Learned estimates of DFT results for materials that may not exist.

Crystal & Space group & Theory & Electron band mass [mₑ] \\
\hline
Tl$_{4}$TiO$_{4}$ & P2$_{1}$/c & ML-r²SCAN & 0.64 \\
K7Nb2IBr14 & P1 & ML-r2SCAN+rVV10 & 6.5 \\
C$_{12}$H$_{15}$N$_{3}$S & P-1 & ML-r2SCAN+rVV10 & 5.2 \\
Se38H8F20Mo2As2O8 & P-1 & ML-r2SCAN+rVV10 & 3.5 \\